compound	space group	theory	remark	result
CaAl2Ge2O8	P-3	ML-DFT-HSE06	-	estimated E_gap 5.81 eV
bilayer CdCl₂	-	ML-r2SCAN+rVV10	this method failed a lab check	reversible work of separation per unit interface area 0.181 J/m2